Estimates, from a fitted model

For each compound: ML-estimated tensile modulus [gigapascals]; ML-estimated energy of formation [eV/atom]
Gd8Re2O19 | 170 -3.23
VFeMo | 250 -0.09
TiZrWC₃ | 470 -0.75
Cs1.82Rb0.18 | 2.1 -0.10
EuCu2Si1.73Ge0.27 | 140 -0.50
Eu0.99Sr0.01C6 | 240 -0.14
Zr4ScC5 | 370 -1.00
AsH₁₀PtC₂ | 19 -0.12
Ni₉Ge₄ | 150 -0.30
HfN₀.₂O₁.₈ | 260 -3.62
Rh₀.₈V₀.₂C₀.₈₈ | 250 0.02
Yb₂Gd₂Er₂Ge₆S₂₁ | 61 -1.32
Ta₀.₁₉V₀.₈₁C | 470 -0.59
Ba₀.₅₃La₀.₄₇B₆ (Pm-3m) | 340 -0.47
CrN0.9215Sn0.0485 | 390 -0.65
Y₄Zr₄FeC₆N₁₈ | 120 -1.06
CoBiSeO | 80 -0.73
Eu3Ga5Se12 | 52 -1.24
C0.985Zn0.015 | 800 0.03
KSrAsO₄ | 76 -2.42
MgN0.679O0.291 | 220 -1.42
Fe₃.₁₆Ge₀.₈₄N₀.₈₆ | 190 -0.12
Fe₀.₉₃Ni₀.₀₇ | 190 0.00
Y3Ge2 | 130 -0.94
Ba₃Y₄O₉ | 140 -3.56
Ti₀.₉₁Al₀.₀₉N | 450 -1.75
VGa₀.₆₁₆Si₀.₂₆₄ (Fm-3m) | 240 -0.38
Yb5Al3 | 57 -0.35
Ti₁.₉₂Mn₁.₀₈ | 150 -0.15
Sm0.3Sr0.7B6 | 290 -0.43
In₂CO | 130 -0.49
Sm₃VO₇ | 170 -3.47